Nb<sub>4</sub>AlC<sub>3</sub> (0001) [P6<sub>3</sub>/mmc] on top of CuBS<sub>2</sub> (101) [I-42d] by ML-r²SCAN+rVV10 with HSE06 band edges (remark: this method failed a lab check) -> electron barrier 1.4 eV
Nb<sub>3</sub>Sn/F-terminated diamond (111) contact by ML-r²SCAN -> interface energy -3.8 J/m²
CaAgP (10-10) [P-62m]/BN (0001) [P6<sub>3</sub>/mmc] by ML-r²SCAN+rVV10 with HSE06 band edges -> valence offset (film less substrate) 4.0 eV
Na2AgAs (Cmcm), (110) surface by ML-r²SCAN+rVV10 -> ionization energy 3.2 eV
FeCuRh<sub>4</sub>Ag<sub>2</sub> (P4/mmm, no. 123) by ML-HSE -> predicted band gap 0.0 eV
Ba<sub>2</sub>TlSbO<sub>6</sub> (R-3m, no. 166) by ML-PBE0 (remark: without LO-TO splitting) -> top optical phonon 734 cm-1
Th<sub>3</sub>Ni<sub>2</sub>Sn<sub>2</sub>GePd<sub>4</sub> (Fm-3m, no. 225) by ML-r²SCAN -> energy of formation -0.8 eV/atom
Tl2Te (Pnma) by ML-r²SCAN+rVV10 -> energy of formation -0.3 eV/atom
La<sub>2</sub>MgO<sub>4</sub> (Pbcm, no. 57) by ML-r²SCAN -> shear modulus 59 GPa
YIn on Si(111) by ML-r²SCAN with HSE06 band edges (remark: this method failed a lab check) -> electron barrier 0.3 eV
Na<sub>2</sub>(H<sub>3</sub>PO<sub>4</sub>)(SeO<sub>4</sub>) (Pc, no. 7), neutral Va<sub>O</sub> defect, at the O-rich extreme by ML-HSE -> defect formation energy 1.4 eV
MnSiO<sub>3</sub> (Pnma, no. 62), (Si_Mn + Mn_Si) defect complex, charge: 0 by ML-r²SCAN -> energy to exchange two nearby atoms 3.5 eV